Estimated by a model fitted to DFT

P4/mmm TaRu(111) on I-42d AgGaSe2(110)
functional: ML-r2SCAN+rVV10
remark: this method failed a lab check: work of separation
interfacial work of separation: 2.54 J m⁻²

tetragonal NbPd₃(101) on top of orthorhombic Ca₂Sn(100)
functional: ML-r2SCAN+rVV10
remark: this method failed a lab check: work of separation
interfacial work of separation: 2.12 J m⁻²